Estimates for ideal, clean interfaces

We ran ML-estimated r2SCAN+rVV10 on Ca(001) on BaO(001) (rock salt structure) (remark: this method failed a lab check: a work of adhesion's change between two substrates) and found that its W_sep is 0.87 J/m^2.
We ran ML-estimated r2SCAN+rVV10 on P4/mbm Hf3Ge2 (110) deposited on F-43m NiMnSb (110) and found that its W_sep is 3.08 J/m^2.
When Fm-3m LiBr (110) deposited on I-42m Cu2CdSnTe4 (101) is calculated with ML-estimated r2SCAN+rVV10, the W_sep is 0.3 J/m^2.
We ran ML-estimated r2SCAN+rVV10 on Cmcm YGe3 (010) deposited on R-3m CuGaO2 (01-12) (remark: this method failed a lab check: work of separation) and found that its W_sep is 1.6 J/m^2.
When Fm-3m PaN (100) deposited on R-3m BaTiF6 (11-20) is calculated with ML-estimated r2SCAN+rVV10 (remark: this method failed a lab check: work of separation), the W_sep is 1.33 J/m^2.
We ran ML-estimated r2SCAN+rVV10 on P6/mmm LaZn5 (10-10) deposited on Ibam Ba2ZnSb2 (110) (remark: this method failed a lab check: work of separation) and found that its W_sep is 0.99 J/m^2.
We ran ML-estimated r2SCAN+rVV10 on Im-3m Mo (110) deposited on P4/mcc NbTe4 (100) and found that its W_sep is 2.07 J/m^2.
We ran ML-estimated r2SCAN+rVV10 on I4_1/amd Sn (110) deposited on I4/mcm CuAl2 (101) and found that its W_sep is 1.64 J/m^2.
When Fm-3m Au (110) deposited on P-3m1 ThCu2P2 (0001) is calculated with ML-estimated r2SCAN+rVV10 (remark: this method failed a lab check: work of separation), the W_sep is 1.67 J/m^2.
When C2/m NbSb2 (10-1) deposited on P2_1/c MoO2 (10-1) is calculated with ML-estimated r2SCAN+rVV10, the W_sep is 1.08 J/m^2.
We ran ML-estimated r2SCAN+rVV10 on Fm-3m Co2MnGe (100) deposited on Pm-3m ScPd3 (100) and found that its W_sep is 4.55 J/m^2.
We ran ML-estimated r2SCAN+rVV10 on Fm-3m Pd(100) on Fd-3m Co3O4(100) (remark: this method failed a lab check: work of separation) and found that its W_sep is 2.47 J/m^2.